ML estimates for real and hypothetical materials:

Task: estimate the ML-r2SCAN with HSE06 band edges result for the H interstitial in Ag₂BaMgO₈V₂ (No. 147) (remark: further charges may be stable).
Answer: trap level Et − Ev (+/0) 2.92 eV

Q: What does ML-r2SCAN with HSE06 band edges give for Al on Mg's site in SrMg3SiN4 (I41/a) (remark: further charges may be stable)?
A: The trap level Et − Ev (+/0) is 3.62 eV.

Task: estimate the ML-HSE06 result for an In self-interstitial in FeInS₂ (No. 122) (remark: further charges may be stable).
Answer: trap level Et − Ev (+/0) 1.59 eV

Task: estimate the ML-r2SCAN with HSE06 band edges result for the P vacancy in Be₂GeHfP₄ (No. 82) (remark: further charges may be stable).
Answer: trap level Et − Ev (+/0) 0.68 eV

Q: What does ML-r2SCAN with HSE06 band edges give for a La self-interstitial in F₃La (No. 62) (remark: further charges may be stable)?
A: The trap level Et − Ev (+/0) is 7.78 eV.

Q: What does ML-r2SCAN+rVV10 with HSE06 band edges give for Cr on Zn's site in MgZnSe2 (I-42d) (remark: further charges may be stable)?
A: The trap level Et − Ev (+/0) is 0.95 eV.

Task: estimate the ML-HSE06 result for the Zr vacancy in O₂Zr (No. 14) (remark: further charges may be stable).
Answer: trap level Et − Ev (+/0) 0.94 eV

Q: What does ML-HSE06 give for interstitial Ga in GaN (F-43m) (remark: further charges may be stable)?
A: The trap level Et − Ev (+/0) is 3.02 eV.

Task: estimate the ML-r2SCAN with HSE06 band edges result for interstitial N in La3NSe3 (Pnma) (remark: further charges may be stable).
Answer: trap level Et − Ev (+/0) 1.10 eV

Q: What does ML-HSE06 give for N-site C in BaHfN₂ (No. 129) (remark: further charges may be stable)?
A: The trap level Et − Ev (+/0) is 0.39 eV.

Q: What does ML-r2SCAN with HSE06 band edges give for a S-on-C antisite in AgAsCS₄ (No. 33) (remark: further charges may be stable)?
A: The trap level Et − Ev (+/0) is 0.52 eV.

Task: estimate the ML-r2SCAN+rVV10 with HSE06 band edges result for the K vacancy in FeHfKS₃ (No. 11) (remark: further charges may be stable).
Answer: trap level Et − Ev (+/0) 0.04 eV

Task: estimate the ML-r2SCAN+rVV10 with HSE06 band edges result for S-site H in HgS (No. 154) (remark: further charges may be stable).
Answer: trap level Et − Ev (+/0) 1.58 eV

Q: What does ML-r2SCAN with HSE06 band edges give for the H interstitial in OZn (No. 186) (remark: further charges may be stable)?
A: The trap level Et − Ev (+/0) is 2.47 eV.

Q: What does ML-HSE06 give for O-site N in O₆Ta₂Zn (No. 60) (remark: further charges may be stable)?
A: The trap level Et − Ev (+/0) is 1.38 eV.

Task: estimate the ML-r2SCAN with HSE06 band edges result for interstitial Se in MgBeSe2 (P-421m) (remark: further charges may be stable).
Answer: trap level Et − Ev (+/0) 0.56 eV